Approximate values: calculated results with some random noise added.

The short answer is that the approximate HSE binding energy (positive if they attract) (In_Ga(0) + v_O(+2) → In_Ga–v_O(+2)) for an In atom occupying a Ga lattice site paired with an O vacancy in β-gallium sesquioxide (C2/m) is 0.03 eV.
Note that the approximate r2SCAN with HSE06 band edges hole barrier for Sn on AlAs(110) (remark: this method failed a lab check: a barrier's change between two contacts on one III–V crystal; this method failed a lab check: a barrier's change between two nitrides or other such compounds on Si or Ge) is 1.32 eV.
Q: What is the approximate r2SCAN+rVV10 work of separation for CdSnAs₂(100) covered by ZnGa₂O₄(100)? A: 1.3 J/m².
The electron barrier for Cd₂SeTe(001) covered by Nb₄N₅ (remark: this method failed its lab check), according to approximate r2SCAN with HSE06 band edges, is about 0.17 eV.
Our approximate r²SCAN estimate of the migration barrier (within the (0 0 1) plane) for migration of the Sn interstitial in bulk 2H-moly disulfide (P6₃/mmc, net charge 0, unpaired electrons: 2) (remark: r2SCAN's barrier changed by -0.24 eV from the smaller supercell to the larger, so it may not be converged in the cell's size; In r2SCAN, at the lowest form, 2.0 electrons are in levels that lie above the host's conduction edge or under 0.15 eV below it, so they may be the host's, and the defect may not hold this charge there; In r2SCAN, at the highest saddle, 1.0 electrons are in levels that lie above the host's conduction edge or under 0.15 eV below it, so they may be the host's, and the defect may not hold this charge there; If the spin changes on the way, to 0 unpaired electrons, the barrier in r2SCAN could be as low as 0.82 eV) is about 0.83 eV.
For the junction between In₀.₀₆₂₅Al₀.₁₂₅Ga₀.₈₁₂₅N and In₀.₁₂₅Al₀.₅₆₂₅Ga₀.₃₁₂₅N, pseudomorphic on GaN(0001), the approximate HSE06+SOC electron barrier from the first layer into the second is about 0.10 eV.
The predicted vacancy formation energy for Pd migration by the vacancy mechanism in W (Im-3m, bcc, on W's site, paired with a vacancy of W), using approximate r²SCAN, is about 3.90 eV.
Within approximate r²SCAN, the unrelaxed work of separation for the largely disordered CaTi/amorphous Al₂O₃ interface, interfacial oxygen 2 nm⁻² (remark: a learned potential made the glass) comes to about 3.36 J/m².
The predicted unrelaxed work of separation for the Cu(111)/1L SnO contact, using approximate r2SCAN+rVV10, is 1.74 J/m².
According to approximate HSE, the migration barrier (in all three dimensions) for migration of the Co interstitial in rock-salt magnesium monoxide (Fm-3m, singly positive, unpaired electrons: 2) equals about 0.33 eV.
With exchange and correlation described by approximate r²SCAN, the energy relative to the main interface site (as an interstitial, in the interior of GaAs) for AlAs on GaAs(001) with F incorporated interstitially at the interface (at a coverage of 1.56 × 10¹⁴ atoms cm⁻²) is 0.77 eV.
